Estimates, from a fitted model

For each compound: ML-estimated lattice contribution to the thermal conductivity [W m⁻¹ K⁻¹]; ML-estimated melting temperature [K]; ML-estimated volume per atom [Å³ per atom]; ML-estimated Debye temperature Θ_D [K]; ML-estimated rigidity [gigapascals]
SbGeBi$_3$Se$_7$ = 0.61 904 27 182 21.2
Ce$_2$Co$_2$Mg = 3.59 938 21 211 21.5
Sm5Ge2.1Sb0.9 = 1.84 1926 27 227 37.4
chalcopyrite MgSiSb$_2$ = 8.3 951 29 246 21.8
La$_{0.89}$Fe$_4$Sb$_{10.818}$N$_{1.202}$ = 1.59 1166 21 310 60
Be$_{0.2852}$Ba$_{0.6348}$Fe$_4$Sb$_{12.04}$ (Im$\bar{3}$) = 1.76 1125 23 295 54
RuAgGe$_2$ = 1.80 1176 16.3 288 53
PrAu₀.₀₀₉₅Sc₀.₉₄₀₅Sb = 4.04 2003 27 253 37.0
ScSnIr = 4.87 1905 18.8 283 58
RuGe$_{0.4}$Sb$_2$Te$_{0.6}$ = 1.83 1214 23 257 49.3
TiOS (P$\bar{3}$m1) = 3.92 1527 15.1 417 43.4
Dy$_2$In$_{0.75}$Cd$_{0.25}$Ge$_2$ = 2.21 1521 22 253 40.5
Ca$_{3.15}$Sr$_{0.2}$Pr$_{0.66}$Bi$_3$ = 1.12 1586 32 190 23.8
Ba$_3$InSb$_3$ = 0.74 1351 38 173 17.8
K3InAs2 = 0.80 991 33 193 10.5
Ge$_3$Ru = 3.24 1297 16.5 374 71